Machine-learning estimates, not calculations

Compound, Functional, W_sep [J m-2]
orthorhombic ZrTe5 (010)/fcc Pt (110) interface, ML-r2SCAN+rVV10, 1.82
P-3m1 HfTe2(0001) on Cmcm ZrSi2(001), ML-r2SCAN+rVV10, 0.61